Surrogate-model predictions

ML-predicted r2SCAN+rVV10 gives a hexagonal Mo2GaC(0001)/rhombohedral B6As(0001) junction (remark: this method failed a lab check: work of separation) a work of separation of 4.7 J/m².
ML-predicted r2SCAN+rVV10 gives Zn(0001) on ZrO2(111) (baddeleyite structure) (remark: this method failed a lab check: a work of adhesion's change between two substrates) a work of separation of 0.7 J/m².
ML-predicted r2SCAN+rVV10 predicts that a TaN(10-10) [P-6m2]/cubic ErAuSn(110) junction (remark: this method failed a lab check: work of separation) has a work of separation of 1.9 J/m².
ML-predicted r2SCAN+rVV10 predicts that a cubic LuRh2(111)/D03 LaMg3(111) junction has a work of separation of 4 J/m².
ML-predicted r2SCAN+rVV10 predicts that R-3m MgAl2Se4(0001) on F-43m BP(110) has a work of separation of 0.3 J/m².
ML-predicted r2SCAN+rVV10 gives Fd-3m Pd13Te3(111) on Pm-3m PdCu3(111) a work of separation of 2.9 J/m².
ML-predicted r2SCAN+rVV10 gives a cubic Ba3SnO(100)/H-phase Ti2AlN(0001) junction a work of separation of 2.1 J/m².
ML-predicted r2SCAN+rVV10 predicts that Pm-3m K3OI(100) on Fd-3m Si(100) has a work of separation of 2.5 J/m².